Surrogate-model predictions

| Crystal | Space group | Case | Theory | Result |
|---|---|---|---|---|
| baddeleyite-type HfO2 | - | extra Ni atom between lattice sites adjacent to P on the Hf sublattice | ML-estimated HSE06 | binding energy (positive if they attract) (between neutral defects) 1.39 eV |
| α-Al2O3 | - | nearest-neighbour configuration of the Fe-on-Al substitution and Li on the Al sublattice | ML-predicted HSE06 | pair binding energy at total charge -1 0.94 eV |
| 4H-SiC | - | first-neighbour pair formed by O at an interstitial site and Re on the C sublattice | estimated HSE06 | stabilization energy of the pair in Re_C(+1) + O_i(-2) → Re_C–O_i(-1) 2.14 eV |
| cubic CeO2 | - | Ca atom occupying a Ce site paired with Sc replacing a Ce atom | ML-estimated HSE06 | binding energy associated with Ca_Ce(0) + Sc_Ce(0) → Ca_Ce–Sc_Ce(0) 0.99 eV |
| wurtzite AlN | - | complex of a single Cr interstitial and Ge on the Al sublattice at nearest-neighbour separation | surrogate HSE06 | defect-pair binding energy for Ge_Al(+1) + Cr_i(0) → Ge_Al–Cr_i(+1) 0.37 eV |
| InGaZnO4 | P2/m | first-neighbour pair formed by a single Ca atom replacing In and the La-on-Zn substitution, an ordered alloy | surrogate HSE06 | binding energy for all-neutral constituents 2.92 eV |
| bulk 2H-MoS2 | - | Hf on the Mo sublattice and one Al atom in place of a host Mo atom side by side | surrogate HSE06 | binding energy (positive if they attract) (Fermi level at the conduction band's bottom) -1.61 eV |
| monoclinic Ga2O3 | - | Te on O's site next to interstitial H | surrogate HSE06 | binding energy of the +5 complex -0.9 eV |
| bulk hexagonal BN | - | selenium substituting for nitrogen paired with a vacant boron site | estimated HSE06 | binding energy (positive if they attract) (Se_N(+1) + v_B(-3) → Se_N–v_B(-2)) 5.95 eV |
| CuAu-I ordered InGaAs2 | - | Y_Ga-Zn_Ga pair, an ordered alloy | ML-predicted HSE06 | energy lowering upon pairing, Y_Ga(0) + Zn_Ga(-1) + h⁺ → Y_Ga–Zn_Ga(0) 0.05 eV |
| β-Si3N4 | - | Mg on Si's site next to interstitial Li | surrogate HSE06 | binding energy associated with Mg_Si(0) + Li_i(+1) → Mg_Si–Li_i(+1) 0.54 eV |
| diamond cubic Si | Fd-3m | substitutional P on the Si site and substitutional Mg on the Si site side by side | estimated HSE06 | binding energy (attraction positive) for Mg_Si(0) + P_Si(+1) → Mg_Si–P_Si(+1) 0.97 eV |
| MgO | Fm-3m | nearest-neighbor pair of an extra, interstitial potassium atom and a F_i interstitial | ML-HSE06 | neutral binding energy 6.1 eV |
| zinc-blende InP | - | Y occupying one In site immediately neighbouring the Cd-on-In substitution | ML-HSE06 | binding energy of the neutral pair 0.01 eV |
| wurtzite GaN | - | complex of a Cl interstitial and an extra, interstitial Cr atom | ML-estimated HSE06 | binding energy (Fermi level at mid-gap) 0.29 eV |
| zinc-blende GaAs | F-43m | Te_As-Cu_i complex | surrogate HSE06 | binding energy for E_F pinned at the valence band's top -0.26 eV |
| tungstenite (WS2) | P63/mmc | Ca_W-N_S complex | ML-predicted HSE06 | complex binding energy for total charge -1 0.69 eV |
| cubic BAs | F-43m | Hf_B-Na_i complex | estimated HSE06 | fixed-charge binding energy (q = +2) -0.18 eV |
| monoclinic ZrO2 | - | complex of Ge in place of one Zr atom and substitutional P on the Zr sublattice | surrogate HSE06 | binding energy (positive if they attract) (Ge_Zr(-2) + P_Zr(+1) → Ge_Zr–P_Zr(-1)) 0.95 eV |
| α-quartz SiO2 | - | nearest-neighbor pair of zinc at a silicon site and aluminum replacing a silicon atom | ML-predicted HSE06 | binding energy of the complex formed via Al_Si(-1) + Zn_Si(-2) → Al_Si–Zn_Si(-3) -2.07 eV |
| HfZrO4 | Pc | Ge_Hf-Re_Hf complex, an ordered alloy | ML-predicted HSE06 | binding energy (positive if they attract) (Ge_Hf(-2) + Re_Hf(-2) → Ge_Hf–Re_Hf(-4)) -0.32 eV |
| wurtzite BeO | - | complex of the Te-on-O substitution and a single Ti atom replacing Be at nearest-neighbour separation | ML-estimated HSE06 | binding energy (positive if they attract) (Te_O(0) + Ti_Be(0) → Te_O–Ti_Be(0)) 1.35 eV |
| wurtzite ZnO | - | Ag on Zn's site next to Ba on Zn's site | estimated HSE06 | binding energy (positive if they attract) (between neutral defects) 0.15 eV |
| hexagonal La2O3 | - | Be_La-Re_La pair | ML-HSE06 | association energy for Be_La(-2) + Re_La(-3) → Be_La–Re_La(-5) 0.08 eV |
| anatase TiO2 | I41/amd | 1NN complex of the In_Ti substitutional defect with Al substituting for Ti | ML-HSE06 | binding energy of the pair in charge state +1 0.69 eV |
| bixbyite In2O3 | Ia-3 | complex of the B_In substitutional defect and Ti substituting for In at nearest-neighbour separation | estimated HSE06 | pair binding energy for a Fermi level at the host's own trapped hole's level 0 eV |
| germanium | - | single Na interstitial adjacent to a single Co interstitial | estimated HSE06 | binding energy (positive if they attract) (Fermi level at mid-gap) -0.17 eV |
| zircon, ZrSiO4 | - | nearest-neighbour configuration of Zn on the Si sublattice and interstitial Cu | ML-predicted HSE06 | fixed-charge binding energy for Zn_Si(-2) + Cu_i(-1) → Zn_Si–Cu_i(-3) -0.06 eV |
| bixbyite Y2O3 | - | complex of a Fe atom occupying an Y site and an extra, interstitial Na atom | surrogate HSE06 | binding energy, neutral complex from neutral partners 3.07 eV |